{"formula": "amorphous Si74Hf19Mo7 oxide", "xc": "ML-r²SCAN+rVV10", "remark": "a learned potential made the glass", "formation energy [eV/atom]": -3.05}
{"formula": "Ge22As16Te48Se14 glass", "xc": "ML-r²SCAN+rVV10", "remark": "a learned potential made the glass", "formation energy [eV/atom]": 0.03}
{"formula": "Si0.62Ga0.15B0.15Mg0.08O0.708N0.708 glass", "xc": "ML-r²SCAN+rVV10", "remark": "a learned potential made the glass", "formation energy [eV/atom]": -1.80}
{"formula": "Si92H8 glass (density 2.340 g/cm³)", "xc": "ML-r²SCAN+rVV10", "remark": "a learned potential made the glass", "formation energy [eV/atom]": 0.27}
{"formula": "64TiO2–36HfO2 glass (mol%)", "xc": "ML-r²SCAN+rVV10", "remark": "a learned potential made the glass", "formation energy [eV/atom]": -3.46}
{"formula": "24.5Bi2O3–39.5ZnO–24.5WO3–11.6Ga2O3 glass (mol%)", "xc": "ML-r²SCAN+rVV10", "remark": "a learned potential made the glass", "formation energy [eV/atom]": -1.74}
{"formula": "B74La26 glass (density 2.172 g/cm³)", "xc": "ML-r²SCAN+rVV10", "remark": "a learned potential made the glass", "formation energy [eV/atom]": -0.26}
{"formula": "Si93H7 glass (density 2.165 g/cm³)", "xc": "ML-r²SCAN+rVV10", "remark": "a learned potential made the glass", "formation energy [eV/atom]": 0.27}
{"formula": "amorphous Al82Ti18 oxynitride with 17% N", "xc": "ML-r²SCAN+rVV10", "remark": "a learned potential made the glass", "formation energy [eV/atom]": -2.90}
{"formula": "40.9Nb2O5–48.5ZrO2–5.3Al2O3–5.3Ta2O5 glass (mol%)", "xc": "ML-r²SCAN+rVV10", "remark": "a learned potential made the glass", "formation energy [eV/atom]": -3.12}
{"formula": "45.3MgO–20Al2O3–13.3Ga2O3–21.3ZnO glass (mol%)", "xc": "ML-r²SCAN+rVV10", "remark": "a learned potential made the glass", "formation energy [eV/atom]": -2.61}
{"formula": "amorphous H40Si13N40O7 at 2.362 g/cm³", "xc": "ML-r²SCAN+rVV10", "remark": "a learned potential made the glass", "formation energy [eV/atom]": -0.86}
{"formula": "amorphous Ge33As23Sb6Se38", "xc": "ML-r²SCAN+rVV10", "remark": "a learned potential made the glass", "formation energy [eV/atom]": -0.06}
{"formula": "Si84Co16 glass (density 2.442 g/cm³)", "xc": "ML-r²SCAN+rVV10", "remark": "a learned potential made the glass", "formation energy [eV/atom]": 0.14}
{"formula": "amorphous Mo92N8 at 2.456 g/cm³", "xc": "ML-r²SCAN+rVV10", "remark": "a learned potential made the glass", "formation energy [eV/atom]": 0.36}
{"formula": "Si0.88Ca0.12O1.367N0.342 glass", "xc": "ML-r²SCAN+rVV10", "remark": "a learned potential made the glass", "formation energy [eV/atom]": -2.57}
{"formula": "55ZnO–30GeO2–15ZrO2 glass (mol%)", "xc": "ML-r²SCAN+rVV10", "remark": "a learned potential made the glass", "formation energy [eV/atom]": -2.01}
{"formula": "Ge41In4Se43Te12 glass", "xc": "ML-r²SCAN+rVV10", "remark": "a learned potential made the glass", "formation energy [eV/atom]": -0.13}
{"formula": "amorphous Pt57Si43 oxide", "xc": "ML-r²SCAN+rVV10", "remark": "a learned potential made the glass", "formation energy [eV/atom]": -2.00}
{"formula": "amorphous Si62Al32B6 oxide", "xc": "ML-r²SCAN+rVV10", "remark": "a learned potential made the glass", "formation energy [eV/atom]": -2.98}
{"formula": "69HfO2–28SrO–3SiO2 glass (mol%)", "xc": "ML-r²SCAN+rVV10", "remark": "a learned potential made the glass", "formation energy [eV/atom]": -3.63}
{"formula": "B44Ge35S21 glass", "xc": "ML-r²SCAN+rVV10", "remark": "a learned potential made the glass", "formation energy [eV/atom]": -0.04}
{"formula": "amorphous Al81Ti15Zr4 oxide", "xc": "ML-r²SCAN+rVV10", "remark": "a learned potential made the glass", "formation energy [eV/atom]": -3.26}
{"formula": "52.7Nb2O5–47.3TeO2 glass (mol%)", "xc": "ML-r²SCAN+rVV10", "remark": "a learned potential made the glass", "formation energy [eV/atom]": -2.35}